These calculated values have been blurred a little, so none is exact

* wurtzite GaN (P63mc), Cd substituting for Ga paired with P replacing a N atom: approximate HSE06 (remark: Cd_Ga–P_N can rearrange into a lower defect) binding energy at E_F = the conduction band's bottom -0.18 eV